Surrogate-model predictions

Within ML-predicted r2SCAN+rVV10, Pm-3m TbMg(100) on Fm-3m InTe(100) is found to have a work of separation of 2.26 J/m².